Machine-learning estimates, not calculations

Crystal & Symmetry & System & Theory & Remark & Result \\
\hline
InGaZnO4 & P2/m & complex of iron in place of one indium atom and a K_In substitution, an ordered alloy & ML-HSE06 & - & binding energy (positive if they attract) (Fe_In(+1) + K_In(+1) → Fe_In–K_In(+2)) 0.47 eV \\
monoclinic HfO2 & - & extra, interstitial N atom beside substitutional Cd on the Hf sublattice & ML-HSE06 & - & complex binding energy, Cd_Hf(-2) + N_i(-1) → Cd_Hf–N_i(-3) -0.2 eV \\
α-quartz SiO2 & - & nearest-neighbour configuration of the O vacancy and Ba on the Si sublattice & ML-estimated HSE06 & - & binding energy (attraction positive) for Ba_Si(0) + v_O(0) → Ba_Si–v_O(0) 6.13 eV \\
diamond cubic Si & Fd-3m & interstitial Cr next to interstitial Cr & surrogate HSE06 & - & binding energy of the complex formed via Cr_i(0) + Cr_i(0) → Cr_i–Cr_i(0) 0.98 eV \\
germanium & - & nearest-neighbor pair of a H_i interstitial and a chromium atom at an interstitial site & ML-HSE06 & - & binding energy (positive if they attract) (between neutral defects) 1.92 eV \\
α-Al2O3 & R-3c & single F atom replacing O paired with one O atom in an interstitial position at nearest-neighbour distance & ML-estimated HSE06 & - & Fermi-level-dependent binding energy at mid-gap 1.72 eV \\
In2O3 & Ia-3 & Hf_i carrying total charge +2, bixbyite & estimated HSE06 & - & migration barrier 1.96 eV \\
wurtzite ZnO & - & substitutional Hf on the Zn site and the Br_O substitutional defect side by side & surrogate HSE06 & - & energy gain upon Br_O(+1) + Hf_Zn(+2) → Br_O–Hf_Zn(+3) -1.22 eV \\
wurtzite GaN & P63mc & Cu on Ga's site next to P on N's site & ML-predicted HSE06 & - & binding energy of the pair in charge state +4 2.59 eV \\
SiC & - & O substituting C and migrating via a C vacancy with charge 0, 3C & estimated HSE06 & - & hopping barrier for long-range diffusion 4.02 eV \\
wurtzite AlN & - & Sr_Al substitution beside P replacing an Al atom & ML-HSE06 & - & neutral complex dissociation energy 3.5 eV \\
monoclinic Ga2O3 & - & Cd_Ga substitutional defect adjacent to an interstitial Cl atom & ML-predicted HSE06 & shallow levels aren't counted & -1/-2 charge-state transition energy above the VBM 3.94 eV \\
C & Fd-3m & Be_C-Be_i pair & ML-predicted HSE06 & shallow levels aren't counted & 0/-1 level relative to the VBM 2.25 eV \\
LaAlO3 & - & W interstitial carrying total charge +3, rhombohedral & surrogate r2SCAN & - & kinetic barrier to long-range diffusion 2.21 eV \\
bixbyite Y2O3 & - & nearest-neighbour configuration of Nb occupying one Y site and a single S atom replacing O & ML-HSE06 & shallow levels aren't counted & +4/+2 level, VBM-referenced 1.15 eV \\
hexagonal La2O3 & - & Se_O with a neighbouring V_O in charge state +2 & ML-predicted r2SCAN & - & rate-limiting migration barrier 1.73 eV \\
monoclinic ZrO2 & - & Ba-on-Zr substitution and substitutional Sr on the Zr site on neighbouring sites & ML-estimated HSE06 & - & neutral complex dissociation energy 1.54 eV \\